Machine-learning estimates, not calculations

surrogate hybrid DFT (HSE06) run on zincblende GaP, zinc at the gallium position next to interstitial carbon (Zn_Ga–C_i) finished: binding energy Eb for EF at the VBM (isolated defects minus complex) = 1.31 eV
ML-estimated hybrid DFT (HSE06) run on h-BN (P63/mmc, #194), lithium at the boron position next to lithium at the boron position (LiB–LiB) finished: binding energy Eb for Li_B^2- + Li_B^2- -> (Li_B–Li_B)^4- (isolated defects minus complex) = -2.39 eV
surrogate hybrid DFT (HSE06) run on wurtzite GaN (P63mc, #186), manganese at the gallium position next to interstitial oxygen (Mn_Ga–O_i) finished: binding energy Eb for Mn_Ga^1- + O_i^0 -> (Mn_Ga–O_i)^1- (isolated defects minus complex) = 0.44 eV
ML-predicted hybrid DFT (HSE06) run on sinoite (Si2N2O), indium at the silicon position next to phosphorus at the silicon position (InSi–PSi) finished: binding energy Eb for In_Si^1- + P_Si^1- -> (In_Si–P_Si)^2- (isolated defects minus complex) = -0.13 eV
ML-hybrid DFT (HSE06) run on β-Si3N4 (P63/m, #176), lithium at the silicon position next to yttrium at the silicon position (LiSi–YSi) finished: binding energy Eb for neutral defects (isolated defects minus complex) = 1.7 eV
surrogate hybrid DFT (HSE06) run on 4H-SiC, fluorine at the carbon position next to fluorine at the carbon position (FC–FC) finished: binding energy Eb for F_C^1+ + F_C^1+ -> (F_C–F_C)^2+ (isolated defects minus complex) = 0.93 eV
estimated hybrid DFT (HSE06) run on diamond cubic Si (Fd-3m), interstitial Co next to interstitial vanadium (V, which isn't a vacancy) finished: binding energy Eb for Co_i^0 + vanadium_i^0 -> (Co_i–vanadium_i)^0 (isolated defects minus complex) = 0.93 eV
surrogate hybrid DFT (HSE06) run on tetragonal SrTiO3 (I4/mcm), C on Ti's site next to Re on Ti's site finished: binding energy Eb for C_Ti^0 + Re_Ti^1- -> (C_Ti–Re_Ti)^1- (isolated defects minus complex) = 0.1 eV
surrogate hybrid DFT (HSE06) run on InGaZnO4 (P2/m), interstitial Be next to interstitial Fe, an ordered alloy finished: binding energy Eb for Be_i^2+ + Fe_i^2+ -> (Be_i–Fe_i)^4+ (isolated defects minus complex) = -1.01 eV
surrogate hybrid DFT (HSE06) run on diamond-cubic Ge (Fd-3m, #227), aluminum at a substitutional site next to beryllium at a substitutional site (AlGe–BeGe) finished: binding energy Eb for Al_Ge^1- + Be_Ge^2- + 2 h⁺ -> (Al_Ge–Be_Ge)^1- (isolated defects minus complex) = -0.23 eV
ML-estimated hybrid DFT (HSE06) run on zincblende InP, boron at the indium position next to nitrogen at the phosphorus position (BIn–NP) finished: binding energy Eb for neutral defects (isolated defects minus complex) = -0.3 eV
ML-estimated hybrid DFT (HSE06) run on monoclinic HfO2 (P21/c), Se on O's site next to interstitial O finished: binding energy Eb for Se_O^0 + O_i^0 -> (Se_O–O_i)^0 (isolated defects minus complex) = 1.67 eV